Y2Ga3Ge2Rh (space group P-62m)
functional: ML-r2SCAN
cohesive energy: 4.47 eV/atom

RbCuGa2 (space group P4/mmm)
functional: ML-r2SCAN
cohesive energy: 2.64 eV/atom

WMnMg2O6 (space group R3)
functional: ML-r2SCAN
cohesive energy: 5.72 eV/atom

ordered Zr3Ge0.0625Si0.9375 (space group P1)
functional: ML-r2SCAN
cohesive energy: 5.98 eV/atom

Sr3Sb45Pt10O2 (space group I-43m)
functional: ML-r2SCAN
cohesive energy: 3.46 eV/atom

NaIn2CdAs4 (space group P-6)
functional: ML-r2SCAN+rVV10
cohesive energy: 2.74 eV/atom

BiCaRbF6 (space group Cmcm)
functional: ML-r2SCAN
cohesive energy: 4.38 eV/atom

NaThPO (space group C2/m)
functional: ML-r2SCAN
cohesive energy: 5.51 eV/atom

BiY4La3O12 (space group P-3m1)
functional: ML-r2SCAN
cohesive energy: 6.69 eV/atom

KTlZnCl4 (space group P21/m)
functional: ML-r2SCAN+rVV10
cohesive energy: 3.11 eV/atom

Li8HfO6 (space group R-3)
functional: ML-r2SCAN+rVV10
cohesive energy: 4.92 eV/atom

Sc3Se5 (space group Cm)
functional: ML-r2SCAN+rVV10
cohesive energy: 5.08 eV/atom

SnAu3 (space group Pmmn)
functional: ML-r2SCAN
cohesive energy: 3.36 eV/atom

Nd3TeSe (space group Pnma)
functional: ML-r2SCAN
cohesive energy: 4.93 eV/atom

ZrHf3N5 (space group Cmcm)
functional: ML-r2SCAN
cohesive energy: 7.32 eV/atom

BiSnPt (space group I4mm)
functional: ML-r2SCAN+rVV10
cohesive energy: 4.29 eV/atom

Zn2V (space group P4/m)
functional: ML-r2SCAN
cohesive energy: 2.62 eV/atom

Ga4Cd2SiP4S4 (space group P-4)
functional: ML-r2SCAN
cohesive energy: 3.52 eV/atom

SiNi2Pd2 (space group P-3)
functional: ML-r2SCAN
cohesive energy: 4.77 eV/atom

MgHgSeO (space group R3m)
functional: ML-r2SCAN
cohesive energy: 3.16 eV/atom

Zn2CoHf (space group P2_1/m)
functional: ML-r2SCAN
cohesive energy: 3.71 eV/atom

MoGe53 (space group F-43m)
functional: ML-r2SCAN
cohesive energy: 3.84 eV/atom

N26H46Si2 (space group P-1)
functional: ML-r2SCAN+rVV10
cohesive energy: 3.59 eV/atom

CaK2I4 (space group I4/mmm)
functional: ML-r2SCAN
cohesive energy: 3.00 eV/atom

Zr8NaSb (space group P4/nmm)
functional: ML-r2SCAN+rVV10
cohesive energy: 5.36 eV/atom

Si3Sb4Se9S3 (space group R3c)
functional: ML-r2SCAN
cohesive energy: 3.37 eV/atom

Nb2MoW (space group P6/mmm)
functional: ML-r2SCAN
cohesive energy: 6.68 eV/atom

SnAuZr6 (space group P-62m)
functional: ML-r2SCAN
cohesive energy: 5.48 eV/atom

NbZr4Ga (space group F-43m)
functional: ML-r2SCAN
cohesive energy: 5.49 eV/atom

CdCa3Se4 (space group Pm-3m)
functional: ML-r2SCAN+rVV10
cohesive energy: 4.23 eV/atom

Mg4Y2C3Se (space group P2_1/c)
functional: ML-r2SCAN
cohesive energy: 4.50 eV/atom

TaOF3 (space group Aem2)
functional: ML-r2SCAN+rVV10
cohesive energy: 6.20 eV/atom